Q: What does ML-HSE06 give for amorphous S84Ta16 oxynitride with 20% N (remark: a learned potential made the glass)?
A: The predicted electronic gap counting tail states is 3.57 eV.